* amorphous ScErO3 on monolayer MoTe2: ML-r²SCAN with hybrid band edges (remark: a learned potential made the glass; this method failed a lab check; 4f levels left out) conduction-band offset ΔEc (insulator minus the semiconductor) 2.67 eV
* amorphous Al0.5B0.5O0.33N0.78 on monolayer MoTe2: ML-r²SCAN with hybrid band edges (remark: a learned potential made the glass; this method failed a lab check) conduction-band offset ΔEc (insulator minus the semiconductor) 1.66 eV
* amorphous Hf0.5Ga0.5O1.5N0.17 on monolayer MoTe2: ML-r²SCAN with hybrid band edges (remark: a learned potential made the glass; this method failed a lab check) conduction-band offset ΔEc (insulator minus the semiconductor) 1.03 eV
* Si/Ta₀.₉Al₀.₁Te₁.₇₅N₀.₄₄ interface: ML-r²SCAN with hybrid band edges (remark: a learned potential made the glass; this method failed a lab check) conduction-band offset ΔEc (insulator minus the semiconductor) 0.95 eV
* single-layer WSe₂/In₀.₆P₀.₄O₁.₉ interface: ML-r²SCAN with hybrid band edges (remark: a learned potential made the glass; this method failed a lab check) conduction-band offset ΔEc (insulator minus the semiconductor) -0.56 eV
* single-layer MoTe₂/P₀.₆Al₀.₄O₂.₁ interface: ML-r²SCAN with hybrid band edges (remark: a learned potential made the glass; this method failed a lab check) conduction-band offset ΔEc (insulator minus the semiconductor) 2.19 eV
* InSb/Sc₀.₅Ti₀.₅O₁.₀₇N₀.₄₆ interface: ML-r²SCAN with hybrid band edges (remark: a learned potential made the glass; this method failed a lab check) conduction-band offset ΔEc (insulator minus the semiconductor) 1.85 eV
* amorphous Ti0.6Ta0.4O2.2 on InGaAs2: ML-r²SCAN with hybrid band edges (remark: a learned potential made the glass; this method failed a lab check) conduction-band offset ΔEc (insulator minus the semiconductor) 1.66 eV
* InGaSb₂/Sc₀.₆Ge₀.₄O₁.₃ interface: ML-r²SCAN with hybrid band edges (remark: a learned potential made the glass; this method failed a lab check) conduction-band offset ΔEc (insulator minus the semiconductor) 2.51 eV
* single-layer WSe₂/La₂O₃ interface: ML-r²SCAN with hybrid band edges (remark: a learned potential made the glass; this method failed a lab check) conduction-band offset ΔEc (insulator minus the semiconductor) 3.08 eV
* GaN/Ta₀.₉Sm₀.₁O₂.₄ interface: ML-r²SCAN with hybrid band edges (remark: a learned potential made the glass; this method failed a lab check; 4f levels left out) conduction-band offset ΔEc (insulator minus the semiconductor) 1.34 eV
* single-layer WS₂/Hf₀.₆Sc₀.₄O₁.₁N₀.₄₇ interface: ML-r²SCAN with hybrid band edges (remark: a learned potential made the glass; this method failed a lab check) conduction-band offset ΔEc (insulator minus the semiconductor) 1.75 eV
* GaN/Ti₀.₆Sc₀.₄O₁.₈ interface: ML-r²SCAN with hybrid band edges (remark: a learned potential made the glass; this method failed a lab check) conduction-band offset ΔEc (insulator minus the semiconductor) 0.90 eV
* single-layer WS₂/PrYO₃ interface: ML-r²SCAN with hybrid band edges (remark: a learned potential made the glass; this method failed a lab check; 4f levels left out) conduction-band offset ΔEc (insulator minus the semiconductor) 3.25 eV
* amorphous P0.9B0.1O2.4 on Ge: ML-r²SCAN with hybrid band edges (remark: a learned potential made the glass; this method failed a lab check) conduction-band offset ΔEc (insulator minus the semiconductor) 4.62 eV
* amorphous Ge0.8Ti0.2O2 on GaN: ML-r²SCAN with hybrid band edges (remark: a learned potential made the glass; this method failed a lab check) conduction-band offset ΔEc (insulator minus the semiconductor) 1.31 eV
* 4H-SiC/Al₀.₇B₀.₃O₀.₆N₀.₆ interface: ML-r²SCAN with hybrid band edges (remark: a learned potential made the glass; this method failed a lab check) conduction-band offset ΔEc (insulator minus the semiconductor) 1.10 eV
* Si/Ta₀.₈Si₀.₂O₁.₆ interface: ML-r²SCAN with hybrid band edges (remark: a learned potential made the glass; this method failed a lab check) conduction-band offset ΔEc (insulator minus the semiconductor) 0.81 eV
* amorphous Y0.9Mg0.1O1.45 on Si: ML-r²SCAN with hybrid band edges (remark: a learned potential made the glass; this method failed a lab check) conduction-band offset ΔEc (insulator minus the semiconductor) 1.65 eV
* In₂AsP/AlNbO₄ interface: ML-r²SCAN with hybrid band edges (remark: a learned potential made the glass; this method failed a lab check) conduction-band offset ΔEc (insulator minus the semiconductor) 2.14 eV
* 4H-SiC/Hf₀.₇Sc₀.₃O₁.₁₃N₀.₄₈ interface: ML-r²SCAN with hybrid band edges (remark: a learned potential made the glass; this method failed a lab check) conduction-band offset ΔEc (insulator minus the semiconductor) 0.13 eV
* 4H-SiC/AlBO₃ interface: ML-r²SCAN with hybrid band edges (remark: a learned potential made the glass; this method failed a lab check) conduction-band offset ΔEc (insulator minus the semiconductor) 2.00 eV
* amorphous Zn0.5La0.5O1.5N0.17 on GaN: ML-r²SCAN with hybrid band edges (remark: a learned potential made the glass; this method failed a lab check) conduction-band offset ΔEc (insulator minus the semiconductor) 0.97 eV
* single-layer WSe₂/Ge₀.₉Er₀.₁O₁.₉₅ interface: ML-r²SCAN with hybrid band edges (remark: a learned potential made the glass; this method failed a lab check; 4f levels left out) conduction-band offset ΔEc (insulator minus the semiconductor) -0.11 eV
* 4H-SiC/Zr₀.₇Al₀.₃O₁.₈₅ interface: ML-r²SCAN with hybrid band edges (remark: a learned potential made the glass; this method failed a lab check) conduction-band offset ΔEc (insulator minus the semiconductor) 0.60 eV
* amorphous La0.8Hf0.2O1.6 on GaN: ML-r²SCAN with hybrid band edges (remark: a learned potential made the glass; this method failed a lab check) conduction-band offset ΔEc (insulator minus the semiconductor) 1.79 eV
* Ge/Ta₀.₈Al₀.₂O₂.₃ interface: ML-r²SCAN with hybrid band edges (remark: a learned potential made the glass; this method failed a lab check) conduction-band offset ΔEc (insulator minus the semiconductor) 1.77 eV
* amorphous Nb0.8Sn0.2O2.4 on SiGe: ML-r²SCAN with hybrid band edges (remark: a learned potential made the glass; this method failed a lab check) conduction-band offset ΔEc (insulator minus the semiconductor) 0.52 eV
* SiGe/Zr₀.₈Y₀.₂O₁.₉ interface: ML-r²SCAN with hybrid band edges (remark: a learned potential made the glass; this method failed a lab check) conduction-band offset ΔEc (insulator minus the semiconductor) 1.64 eV
* single-layer MoSe₂/Be₂Tm₂O₅ interface: ML-r²SCAN with hybrid band edges (remark: a learned potential made the glass; this method failed a lab check; 4f levels left out) conduction-band offset ΔEc (insulator minus the semiconductor) 3.10 eV
* 4H-SiC/Lu₀.₇Ge₀.₃O₁.₆₅ interface: ML-r²SCAN with hybrid band edges (remark: a learned potential made the glass; this method failed a lab check) conduction-band offset ΔEc (insulator minus the semiconductor) 0.22 eV
* single-layer WSe₂/Si₀.₈Lu₀.₂O₁.₉ interface: ML-r²SCAN with hybrid band edges (remark: a learned potential made the glass; this method failed a lab check) conduction-band offset ΔEc (insulator minus the semiconductor) 1.98 eV